# Neural-network predictions for known or invented materials (not simulated directly)

Crystal; Space group; Functional; Estimated E_gap [eV]
MgSi2S; R3m, no. 160; ML-DD-RSH-CAM; 1.5
AlC3NH8Cl2; P-1, no. 2; ML-HSE06; 6.8
NaPdAlO4; Imma; ML-HSE06; 2.9
RbPb2Se; R-3m; ML-HSE06; 0.0
Al2AuAgTe4; I-4, no. 82; ML-HSE06; 1.6
CdAg2S2; P21/c, no. 14; ML-HSE06; 1.2
MgAs2P6O21; P21/c, no. 14; ML-HSE06; 5.9
Rh3PuC; Pm-3m, no. 221; ML-HSE06; 0.0
Mn2Rh2O7; Fd-3m; ML-HSE06; 0.0
WSc4Gd2O12; P-1, no. 2; ML-G0W0 with spin-orbit coupling; 5.0
Sc2CuPdSr; P4/nmm, no. 129; ML-HSE06; 0.0
InBi2S4I; C2/m, no. 12; ML-HSE06; 2.1
PaCa2Rb3Te6; C2/m, no. 12; ML-HSE06 with spin-orbit coupling; 2.1
Pd2IrNbO6; P63/mmc; ML-HSE06; 0.0
InCaPtPd; Pmmm, no. 47; ML-HSE06; 0.0
VInZnO4F2; Pna21, no. 33; ML-HSE06; 4.4